| crystal | space group | method | remark | excess of the least direct gap over the band gap by DD-r2SCANH [eV] |
|---|---|---|---|---|
| Cd6Te5Se | P-421m, no. 113 | ML-DD-r2SCANH with spin-orbit coupling | - | 0.001 |
| C30H24O4P2 | P-1, no. 2 | ML-DD-r2SCANH with spin-orbit coupling | - | 0.049 |
| Sr4P2O | I4/mmm, no. 139 | ML-DD-r2SCANH with spin-orbit coupling | - | 0.037 |
| Tl3Cu3Mo2S8 | C2, no. 5 | ML-DD-r2SCANH with spin-orbit coupling | - | 0.210 |
| HgBe3S4 | P-43m, no. 215 | ML-DD-r2SCANH with spin-orbit coupling | - | 0.000 |
| LuTeBr | Pbca, no. 61 | ML-DD-r2SCANH with spin-orbit coupling | - | 0.027 |
| Rb3In3Bi2Sb4O24 | P63mc | ML-DD-r2SCANH with spin-orbit coupling | - | 0.021 |
| PtSeS | P212121 | ML-DD-r2SCANH with spin-orbit coupling | - | 0.352 |
| Ga3BP4 | P-43m | ML-DD-r2SCANH with spin-orbit coupling | - | 0.021 |
| Sr3CaIrO6 | R-3c | ML-DD-r2SCANH | - | 0.033 |
| ZnGaPS | R3m, no. 160 | ML-DD-r2SCANH with spin-orbit coupling | - | 0.018 |
| Mg2CdBe2S5 | I-4m2 | ML-DD-r2SCANH with spin-orbit coupling | - | 0.009 |
| Sr6Sb3N | R-3, no. 148 | ML-DD-r2SCANH with spin-orbit coupling | - | 0.019 |
| Ba11Si2P3N7 | P1, no. 1 | ML-DD-r2SCANH with spin-orbit coupling | - | 0.041 |
| CsGeF3 | Pna21, no. 33 | ML-DD-r2SCANH with spin-orbit coupling | - | 0.014 |
| Mn2GeSe4 | I-42m, no. 121 | ML-DD-r2SCANH with spin-orbit coupling | - | 0.180 |
| GaSbCl6 | C2/m, no. 12 | ML-DD-r2SCANH with spin-orbit coupling | - | 0.111 |
| Er2MoO5 | P4/m, no. 83 | ML-DD-r2SCANH with spin-orbit coupling | 4f levels left out | 0.055 |
| InGa4AsS5 | Cmc21, no. 36 | ML-DD-r2SCANH with spin-orbit coupling | - | 0.074 |
| CdSbP | I212121, no. 24 | ML-DD-r2SCANH with spin-orbit coupling | - | 0.526 |
| SmTaO4 | P63, no. 173 | ML-DD-r2SCANH | 4f levels left out | 0.081 |
| KNaGdScS4 | P21/m, no. 11 | ML-DD-r2SCANH with spin-orbit coupling | - | 0.060 |
| MgBe3S4 | R3m, no. 160 | ML-DD-r2SCANH with spin-orbit coupling | - | 0.686 |
| Nd3WO6(BO3) | P63 | ML-DD-r2SCANH | 4f levels left out | 0.051 |
| Sb2POF13 | P21/c, no. 14 | ML-DD-r2SCANH with spin-orbit coupling | - | 0.000 |
| K2Re3Br9 | P-1 | ML-DD-r2SCANH with spin-orbit coupling | - | 0.017 |
| GaCuF4 | Cmc21, no. 36 | ML-DD-r2SCANH with spin-orbit coupling | - | 0.040 |
| KCdInBr6 | P-31c, no. 163 | ML-DD-r2SCANH with spin-orbit coupling | - | 0.015 |
| MnZn2Sn4O12 | P1 | ML-DD-r2SCANH with spin-orbit coupling | - | 0.047 |
| MgHHf2B2O8F | Cm | ML-DD-r2SCANH with spin-orbit coupling | - | 0.060 |
| Tl3AsS3 | R3m, no. 160 | ML-DD-r2SCANH with spin-orbit coupling | - | 0.031 |